Estimates, from a fitted model

Columns: ML-estimated mean atomic volume [Å³ per atom]; ML-estimated Debye temperature [kelvin]
Pb₂C₃N₁₄H₁₀ | 11.2, 230
P₀.₂As₁.₈O₃ | 15.5, 258
silver chromium tin sulfide (AgCr₁.₇₉Sn₀.₂₁S₄) [Fd3̄m, cubic] | 18.7, 254
iron vanadium nitride (Fe₀.₈V₀.₂N) | 10.2, 504
N₁₂OP₆Sb₄ | 14.0, 444
potassium sodium iron fluoride (K₃Na₃Fe₂F₁₂) | 14.7, 371
RbPSnS4 | 27, 187
GdClO4 | 14.7, 296
Cu₂O₀.₃₂Rb₂S₃.₆₈Ti | 22, 259
ClO₃PRu | 15.7, 292
DyTlO3 | 14.4, 317
LaH₃C₂O₅ | 10.9, 339
Sm₃B₀.₉₈La₀.₀₂S₃O₃ | 17.3, 332
CsIn₆SbSe₁₂Zn | 30, 174
niobium cobalt selenide (Nb₉Co₂Se₆) | 17.9, 295
ErGe₀.₀₃Tl₀.₉₇ [Pm3̄m, cubic] | 26, 148
EuPb2 | 31, 139
Br₁₀I₂La₁₀Ni₄Ru | 31, 163
Ge₄MgN₄O₄Sr | 13.3, 459
Mn7H7BrO4 [P-1] | 11.4, 374
ordered Ti₀.₅Hf₀.₅F₃ | 17.0, 329
Sr₂₁Mn₄Bi₁₈ intermetallic | 35, 162
BaH3I3O2F | 22, 155
VSi [I41/amd] | 13.2, 643
CrNbO₂₆Te₅Zn₉ | 12.5, 405
O₇Ru₂Se₃Sm₄ | 15.9, 312
CrIKO₅Re | 19.2, 219
ErFe₁₀Mo₂ intermetallic | 13.1, 402
YbGa5Ni | 17.0, 293
GeH₄O₄ | 9.6, 389
LaRu | 23, 177
BiBrH₄Na₂O₄ | 13.7, 254